Properties predicted by machine learning for known or invented materials (not calculations).

We ran ML-DFT-r2SCAN on TiTc3P8 (space group Pnnm, no. 58) and found that its density is 5.58 g/cm³. When Ca3GeTe4 (space group R-3m, no. 166) is calculated with ML-r²SCANh, the density is 4.68 g/cm³. We ran ML-r²SCAN+U+rVV10 on MnZrBr6 (space group P-31c, no. 163) and found that its density is 4.33 g/cm³. When InMg6Ag4 (space group P-6m2, no. 187) is calculated with ML-DFT-r2SCAN, the density is 5.21 g/cm³. When Y3NbMg2 (space group P4/mmm) is calculated with ML-DFT-r2SCAN, the density is 4.28 g/cm³. When Ba2CaN2 (space group Pnnn) is calculated with ML-r²SCAN+rVV10, the density is 4.99 g/cm³. We ran ML-DFT-r2SCAN on Ti3GaBr2 (space group Cmmm, no. 65) and found that its density is 5.02 g/cm³. We ran ML-DFT-r2SCAN on K2BaGeO4 (space group I-4, no. 82) and found that its density is 3.96 g/cm³. When Ca2Ni3AgSb4 (space group P-4m2) is calculated with ML-DFT-r2SCAN, the density is 6.82 g/cm³. We ran ML-DFT-r2SCAN on La3Pm6Zr4Si15 (space group Cc, no. 9) and found that its density is 5.76 g/cm³. When Ti5CoGa2 (space group P-4m2, no. 115) is calculated with ML-DFT-r2SCAN, the density is 5.90 g/cm³. We ran ML-DFT-r2SCAN on La4MnZn2Sb8Ru7 (space group Pmm2) and found that its density is 8.42 g/cm³. We ran ML-DFT-r2SCAN on Zr2Zn2CoNi2Rh (space group Cmmm) and found that its density is 8.64 g/cm³. We ran ML-DFT-r2SCAN on CuPd9Zn2 (space group P4/mmm, no. 123) and found that its density is 11.1 g/cm³. We ran ML-r²SCAN+U on RbSn22S36 (space group P-1, no. 2) and found that its density is 4.25 g/cm³. When Zr2CuNi15 (space group P-6m2, no. 187) is calculated with ML-DFT-r2SCAN, the density is 8.83 g/cm³.